K(110) on BaO-ended BaSnO3(001) (cubic perovskite structure) by ML-r2SCAN+rVV10 with HSE06 band edges => n-SBH -0.61 eV
Zn$_2$AlO$_2$N (space group Cmc2$_1$, #36) by ML-r²SCAN => ε$_∞$ 4.06